# Predictions of a model fitted to DFT for real and hypothetical materials

| formula | theory | remark | result |
|---|---|---|---|
| hexagonal MoTe2(0001)/BaCu2Se2(001) heterostructure | ML-r2SCAN+rVV10 with HSE06 band edges | - | valence band offset of MoTe2 with respect to BaCu2Se2 -0.27 eV |
| cubic CdS(110)/Ge(100) heterostructure | ML-r2SCAN+rVV10 with HSE06 band edges | - | valence band offset of CdS with respect to Ge -1.88 eV |
| Cu2WS4(001)/Na2O(110) heterostructure | ML-r2SCAN+rVV10 with HSE06 band edges | - | valence band offset of Cu2WS4 with respect to Na2O -0.92 eV |
| ZnSe(110)/InGaSb2(100) [zincblende (110)] heterostructure | ML-r2SCAN+rVV10 with HSE06 band edges | - | valence band offset of ZnSe with respect to InGaSb2 -1.40 eV |
| CaAgP(10-10)/B6As(0001) heterostructure, fit 2 | ML-r2SCAN+rVV10 with HSE06 band edges | - | valence band offset of CaAgP with respect to B6As 2.04 eV |
| Cmcm DyCl3(021) on Fm-3m Cs2TeCl6(111) | ML-r2SCAN+rVV10 with HSE06 band edges | 4f levels left out | valence band offset of DyCl3 with respect to Cs2TeCl6 -1.74 eV |
| LaAsTe(001)/Rb2PtS2(011) heterostructure, fit 2 | ML-r2SCAN+rVV10 with HSE06 band edges | - | valence band offset of LaAsTe with respect to Rb2PtS2 0.97 eV |
| BaMg2P2(10-11)/Ca3AsN(110) heterostructure | ML-r2SCAN+rVV10 with HSE06 band edges | - | valence band offset of BaMg2P2 with respect to Ca3AsN -0.93 eV |
| R3m InSe(0001) on Pnnm In4Se3(010) | ML-r2SCAN+rVV10 with HSE06 band edges | - | valence band offset of InSe with respect to In4Se3 -0.93 eV |
| Pnnm CaCl2(010) on Fd-3m Si(100) | ML-r2SCAN+rVV10 with HSE06 band edges | - | valence band offset of CaCl2 with respect to Si -3.72 eV |
| Pa-3 PtP2(110) on P-3m1 Pr2O3(0001) | ML-r2SCAN+rVV10 with HSE06 band edges | 4f levels left out | valence band offset of PtP2 with respect to Pr2O3 2.04 eV |
| Fm-3m HfO2(110) on I4/mmm XeF2(101) | ML-r2SCAN+rVV10 with HSE06 band edges | - | valence band offset of HfO2 with respect to XeF2 1.09 eV |
| ZnSb(100)/AlInP2(001) [zincblende (100)] heterostructure, fit 3 | ML-r2SCAN+rVV10 with HSE06 band edges | - | valence band offset of ZnSb with respect to AlInP2 0.78 eV |
| AlSb(110)/t-HfO2(100) heterostructure | ML-r2SCAN+rVV10 with HSE06 band edges | - | valence band offset of AlSb with respect to HfO2 4.27 eV |
| La2Si2O7(001)/AgCl(100) heterostructure, fit 2 | ML-r2SCAN+rVV10 with HSE06 band edges | - | valence band offset of La2Si2O7 with respect to AgCl -1.48 eV |
| IrF3(10-14)/tetragonal BaTiO3(110) heterostructure | ML-r2SCAN+rVV10 with HSE06 band edges | - | valence band offset of IrF3 with respect to BaTiO3 1.34 eV |
| Ca4P2O(001)/Ge(100) heterostructure, fit 2 | ML-r2SCAN+rVV10 with HSE06 band edges | - | valence band offset of Ca4P2O with respect to Ge -1.38 eV |
| RbSmSe2(10-14)/Li2O(111) heterostructure | ML-r2SCAN+rVV10 with HSE06 band edges | 4f levels left out | valence band offset of RbSmSe2 with respect to Li2O 1.09 eV |
| Cu2ZnSiTe4(001)/LaSF(001) heterostructure | ML-r2SCAN+rVV10 with HSE06 band edges | - | valence band offset of Cu2ZnSiTe4 with respect to LaSF 2.18 eV |
| BaSb2O6(10-11)/CuInS2(101) heterostructure | ML-r2SCAN+rVV10 with HSE06 band edges | - | valence band offset of BaSb2O6 with respect to CuInS2 -3.18 eV |
| CuInTe2(110)/ZnF2(100) heterostructure | ML-r2SCAN+rVV10 with HSE06 band edges | - | valence band offset of CuInTe2 with respect to ZnF2 4.69 eV |
| Cmc21 BaMgF4(010) on Fd-3m Si(111), fit 2 | ML-r2SCAN+rVV10 with HSE06 band edges | - | valence band offset of BaMgF4 with respect to Si -6.03 eV |
| Y3TaO7(100)/CuInS2(110) heterostructure, fit 2 | ML-r2SCAN+rVV10 with HSE06 band edges | - | valence band offset of Y3TaO7 with respect to CuInS2 -1.83 eV |
| rhombohedral GeTe(11-20)/PbBrF(001) heterostructure | ML-r2SCAN+rVV10 with HSE06 band edges | - | valence band offset of GeTe with respect to PbBrF 2.88 eV |
| AlPO4(10-10)/La2Sn2O7(110) heterostructure | ML-r2SCAN+rVV10 with HSE06 band edges | - | valence band offset of AlPO4 with respect to La2Sn2O7 -2.90 eV |
| La2Hf2O7(110)/RbDyS2(0001) heterostructure | ML-r2SCAN+rVV10 with HSE06 band edges | 4f levels left out | valence band offset of La2Hf2O7 with respect to RbDyS2 -2.59 eV |
| KZnF3(100)/Bi2O2Se(112) heterostructure | ML-r2SCAN+rVV10 with HSE06 band edges | - | valence band offset of KZnF3 with respect to Bi2O2Se -2.55 eV |
| Fm-3m AgCl(110) on Fm-3m NaCl(100) | ML-r2SCAN+rVV10 with HSE06 band edges | - | valence band offset of AgCl with respect to NaCl 1.95 eV |
| XeIF7(001)/ZnSiAs2(110) heterostructure | ML-r2SCAN+rVV10 with HSE06 band edges | - | valence band offset of XeIF7 with respect to ZnSiAs2 -3.08 eV |
| BaZrO3(100)/Ca3VN3(100) heterostructure | ML-r2SCAN+rVV10 with HSE06 band edges | - | valence band offset of BaZrO3 with respect to Ca3VN3 -2.89 eV |
| R-3m SmSI(0001) on Pnma YScO3(001) | ML-r2SCAN+rVV10 with HSE06 band edges | 4f levels left out | valence band offset of SmSI with respect to YScO3 -0.50 eV |
| CsICl2(01-12)/ScF3(110) heterostructure | ML-r2SCAN+rVV10 with HSE06 band edges | - | valence band offset of CsICl2 with respect to ScF3 4.29 eV |